triclinic P$_{4}$Sb$_{2}$Zn$_{3}$ [P$\bar{1}$, #2]
functional: ML-r²SCAN+rVV10
effective hole mass: 0.38 m₀

amorphous Al$_{2}$O$_{3}$ with a MgHf metal gate
functional: ML-r²SCAN
remark: a learned potential made the glass; this method failed a lab check
Φ$_{m}$,eff: 3.41 eV

monoclinic Au$_{5}$In$_{3}$Rb$_{2}$ [C2/m, #12]
functional: ML-r²SCAN
plasma frequency ω$_{p}$: 3.52 eV

amorphous Ta77Cu23 oxynitride with 22% N
functional: ML-r²SCAN
remark: a learned potential made the glass
formation energy per atom (ΔE$_{f}$): -2.20 eV atom⁻¹

triclinic As$_{4}$Bi$_{6}$CaO$_{20}$ [P$\bar{1}$, #2]
functional: ML-r²SCAN
ΔH$_{f}$: -1.59 eV atom⁻¹

amorphous Hf70Ta17Mg13 oxide
functional: ML-r²SCAN+rVV10
remark: a learned potential made the glass
E: 140 GPa

cubic Co$_{2}$Ti [Fd$\bar{3}$m, #227]
functional: ML-r²SCAN
remark: without LO-TO splitting
maximum zone-center phonon frequency (no LO-TO splitting): 377 cm^-1

orthorhombic AuSn [Pnma, #62], Au–Sn antisite pair, charge: 0
functional: ML-r²SCAN
E$_{f}$ (close antisite pair): 0.83 eV

tetragonal B$_{2}$CrW$_{2}$ [P4/mbm, #127]
functional: ML-PBEsol
bulk modulus B$_{0}$: 347 GPa

cubic GaMgSc$_{2}$ [Fm$\bar{3}$m, #225], Sc–Mg antisite pair, charge: 0
functional: ML-r²SCAN
E$_{f}$ (close antisite pair): 0.53 eV

Nb3O4N2 [I4/mcm]
functional: ML-r²SCAN
ΔH$_{f}$: -2.14 eV atom⁻¹

orthorhombic BaMgO$_{6}$Te$_{2}$ [Pnma, #62]
functional: ML-r²SCAN
bulk modulus B$_{0}$: 41.1 GPa

Sr0.5Pb0.5Ti0.75Ge0.25O3/CaGeO3 on NdGaO3(001)
functional: an ML model of a dielectric-dependent hybrid+SOC
remark: this method failed a lab check
barrier height for holes going from Sr$_{0.5}$Pb$_{0.5}$Ti$_{0.75}$Ge$_{0.25}$O$_{3}$ to CaGeO$_{3}$: 1.49 eV

R-3m B6As(10-11) on Pnnm FeAs2(010), fit 2
functional: ML-r²SCAN+rVV10 with HSE06 band edges
barrier height for holes going from B$_{6}$As to FeAs$_{2}$: -0.84 eV

triclinic Fe$_{3}$Sn$_{4}$V$_{3}$ [P$\bar{1}$, #2]
functional: ML-r²SCAN
ΔH$_{f}$: 0.03 eV atom⁻¹

triclinic C$_{26}$H$_{32}$N$_{2}$ [P$\bar{1}$, #2]
functional: ML-r²SCAN+rVV10
bulk modulus B$_{0}$: 11.4 GPa

bilayer Mn$_{3}$SiSe$_{6}$
functional: ML-r²SCAN+rVV10
remark: this method failed a lab check
work of separation: 0.359 J m⁻²

a-SiO$_{2}$/(Nb,Ra)O$_{x}$/a-HfO$_{2}$ (interlayer with Nb:Ra = 50:50 and 3.6×10¹⁴ cations cm⁻²)
functional: ML-r²SCAN
remark: a learned potential made the glass; this method failed a lab check; the HfO2 is largely crystalline
threshold voltage shift ΔV$_{th}$: -0.772 V

triclinic C$_{7}$H$_{6}$N$_{4}$O$_{4}$ [P$\bar{1}$, #2]
functional: ML-r²SCAN+rVV10
CBM effective mass: 6.3 m₀

Cu$_{2}$ZnSnS$_{4}$(100)/rhombohedral MoS$_{2}$(0001) interface
functional: ML-r²SCAN+rVV10 with HSE06 band edges
barrier height for holes going from Cu$_{2}$ZnSnS$_{4}$ to MoS$_{2}$: -0.70 eV

non-crystalline Se-Sb-Ge (16 at.% Sb and 15 at.% Ge, balance Se)
functional: an ML model of a learned potential
density ρ: 4.51 g cm⁻³

orthorhombic LaLiS$_{4}$Si [I222, #23]
functional: ML-HSEsol
predicted VBM–CBM gap: 3.15 eV

monoclinic O$_{4}$PtSi [P2$_{1}$, #4]
functional: ML-r²SCAN
CBM effective mass: 1.73 m₀

PdCoO$_{2}$(01$\bar{1}$2) on top of Ba$_{5}$Sb$_{4}$(201), coincidence cell 2
functional: ML-r²SCAN+rVV10 with HSE06 band edges
remark: this method failed a lab check
electron injection barrier: 0.47 eV

amorphous Al$_{2}$O$_{3}$ with a largely disordered MgV metal gate
functional: ML-r²SCAN
remark: a learned potential made the glass
unrelaxed work of separation: 2.48 J m⁻²

non-crystalline silicon zirconium tantalum oxide (Zr/(Si+Zr+Ta) = 0.29, Ta/(Si+Zr+Ta) = 0.28)
functional: ML-r²SCAN with HSE06's shift
remark: a learned potential made the glass; this method failed a lab check
predicted band gap energy by the Tauc method: 5.18 eV

GeS(100)/AlInN$_{2}$(100) [wurtzite (11-20)] interface
functional: ML-r²SCAN+rVV10 with HSE06 band edges
barrier height for holes going from GeS to AlInN$_{2}$: 1.22 eV

orthorhombic GaPt$_{4}$Rh$_{5}$ [Pmmm, #47]
functional: ML-r²SCAN
plasma frequency ω$_{p}$: 5.09 eV

Ge(111) with a PdBi$_{2}$ overlayer
functional: ML-r²SCAN with HSE06 band edges
remark: this method failed a lab check
electron injection barrier: 0.63 eV

trigonal CrIn$_{28}$Mg$_{3}$N$_{32}$ [P3m1, #156], at T = 300 K
functional: ML-r²SCAN
isotope-pure lattice thermal conductivity (LTC): 34 W m⁻¹ K⁻¹

cubic BaO$_{3}$Zr [Pm$\bar{3}$m, #221], Ba interstitial (Ba$_{i}$)
functional: ML-r²SCAN with HSE06 band edges
remark: further charges may be stable
E(+/0) - E$_{VBM}$: 4.35 eV

trigonal CN$_{2}$O$_{2}$Y$_{2}$ [P$\bar{3}$m1, #164]
functional: ML-r²SCAN
total (electronic + ionic) dielectric constant: 10.6